Approximate values from a learned model for real and hypothetical materials.

- GaAs1−xSbx (x = 0.625)/Al0.6875Ga0.3125As0.5625Sb0.4375 on GaAs(001): ML-HSE06 + SOC (remark: this method failed a lab check) barrier height for electrons going from GaAs0.375Sb0.625 to Al0.6875Ga0.3125As0.5625Sb0.4375 -0.03 eV
- InxGa1−xAs (x = 0.6875)/Al0.1875Ga0.8125As0.5P0.375Sb0.125 on AlP(001): ML-HSE06 + SOC (remark: this method failed a lab check) barrier height for electrons going from In0.6875Ga0.3125As to Al0.1875Ga0.8125As0.5P0.375Sb0.125 0.65 eV
- MgSe/Zn0.6875Cd0.3125S0.25Te0.75 on GaSb(001): ML-HSE06 + SOC (remark: this method failed a lab check) barrier height for electrons going from MgSe to Zn0.6875Cd0.3125S0.25Te0.75 -0.39 eV
- zinc telluride/InxGa1−xSb (x = 0.1875) on GaSb(110): ML-HSE06 + SOC (remark: this method failed a lab check) barrier height for electrons going from ZnTe to In0.1875Ga0.8125Sb -0.65 eV
- In0.3125Al0.6875P/Zn0.8125Mg0.1875Se0.8125Te0.1875 on In0.125Ga0.875P(001): ML-HSE06 + SOC (remark: this method failed a lab check) barrier height for electrons going from In0.3125Al0.6875P to Zn0.8125Mg0.1875Se0.8125Te0.1875 0.21 eV
- In0.1875Al0.375Ga0.4375As/InxAl1−xAs (x = 0.0625) on InP(001): ML-HSE06 + SOC (remark: this method failed a lab check) barrier height for electrons going from In0.1875Al0.375Ga0.4375As to In0.0625Al0.9375As 0.17 eV
- In0.6875Ga0.3125As0.8125P0.1875/In0.5Al0.5As on InP(001): ML-HSE06 + SOC (remark: this method failed a lab check) barrier height for electrons going from In0.6875Ga0.3125As0.8125P0.1875 to In0.5Al0.5As 0.54 eV
- In0.25Al0.1875Ga0.5625P/indium phosphide on In0.625Al0.375As(110): ML-HSE06 + SOC (remark: this method failed a lab check) barrier height for electrons going from In0.25Al0.1875Ga0.5625P to InP -0.08 eV